ML estimates for known or invented materials.

| compound | symmetry | system | theory | remark | result |
|---|---|---|---|---|---|
| monoclinic Na3Y3Ta2As4O21 | P2_1, monoclinic | - | ML-hybrid DFT (HSE06) | - | electronic permittivity 3.21 |
| orthorhombic Ag2B5C2N3 | C222_1, orthorhombic | neutral N vacancy, N-rich | ML-DFT (r2SCAN) | - | formation energy 6.68 eV |
| La3GaTe2 | Fddd | (012) surface | ML-RPBE | - | adsorption energy of H by RPBE -0.38 eV |
| melt-quenched amorphous Si–K–Al–O–N (18.4 at.% Si, 14 at.% K, 11.4 at.% Al, 47.3 at.% O and 9 at.% N) | - | - | ML-r2SCAN+rVV10 | a learned potential made the glass | density 2.51 g/cm³ |
| SiO2/HfO2 (amorphous, oxide dipole layer with Ac/Y = 50/50) | - | - | ML-DFT (r2SCAN) | a learned potential made the glass; this method failed a lab check; the HfO2 is largely crystalline | threshold shift -0.518 V |
| orthorhombic Sc3P4Ge4 | Immm, orthorhombic | (011) facet | ML-DFT (r2SCAN) | - | surface energy 0.74 J/m2 |
| monolayer h-BN on Ag(100) | - | - | ML-r2SCAN+rVV10 with HSE06 band edges | this method failed a lab check | electron barrier 2.47 eV |
| cubic Mn2AlCd | Fm-3m, cubic | - | ML-DFT (r2SCAN) | - | estimated band gap 0.00 eV |